Within ML-r²SCAN, monoclinic Ba3ZnO4 (space group Cm) is found to have an effective mass of electrons of 0.6 mₑ.

triclinic C7H9Cl4Hg2NO (space group P-1) was studied in ML-HSE06, where its estimated band-gap energy equals 4.1 eV.

orthorhombic antimony sulfide (space group Pnma) was studied in ML-r²SCAN and r²SCAN+rVV10, where its electronic contribution to the dielectric constant equals 11.

Within ML-r²SCAN, glassy Bi0.85Si0.15Ox (remark: a learned potential made the glass) is found to have a dielectric constant κ (static) of 24.

the ZrN(100)/1L α-In2Se3 (octahedral In down) junction was studied in ML-r²SCAN+rVV10 with HSE06 band edges (remark: this method failed a lab check), where its E_c − E_F at the interface equals -0.5 eV.

MnZnNi4Bi2O10 (space group P-1) was studied in ML-r²SCAN+U, where its hole effective mass m_h* equals 3.1 mₑ.

Within ML-r²SCAN+rVV10, Ca(111) on LaAlO3(11−20) (remark: this method failed a lab check) is found to have an ideal work of separation of 1.3 J/m2.

bilayer VGeTe3 was studied in ML-r²SCAN+rVV10 (remark: this method failed a lab check), where its W_sep equals 0.30 J/m2.

orthorhombic CaMnOSe (space group Cmc2_1) was studied in ML-HSE06, where its estimated band-gap energy equals 3.3 eV.

Within ML-r²SCAN+rVV10 with HSE06 band edges, Bi(0001) on MgF2(100) (rutile structure) is found to have an E_c − E_F at the interface of 2.3 eV.

Within ML-HSE06, the (0001) surface of MgHfO3 (space group R-3) (from the bulk band edges) is found to have a VBM depth below vacuum of 6.7 eV.

Within ML-r²SCAN+rVV10, pyrite-type PtAs2(110) covered by cubic AlP(110) (remark: this method failed a lab check) is found to have an ideal work of separation of 1.5 J/m2.

tetragonal NbSn12Ge4Mo3W4 (space group P4/mmm) was studied in ML-r²SCAN, quasi-harmonic to first order, where its mean linear thermal expansion coefficient at room temperature from r2SCAN equals 9 ×10⁻⁶ K⁻¹.

triclinic Li2PoGe4As3Ir (space group P1) was studied in ML-r²SCAN+rVV10, where its E_form equals -0.3 eV per atom.

The (213) surface of TaSe5Te2 (space group I4/mmm) was studied in ML-r²SCAN, where its work function Φ equals 4.9 eV.

Within ML-r²SCAN+rVV10 with HSE06 band edges, P3221 SiO2(01-11) on R-3 MnTiO3(01-12) is found to have a ΔE_v (SiO2 relative to MnTiO3) of -2.7 eV.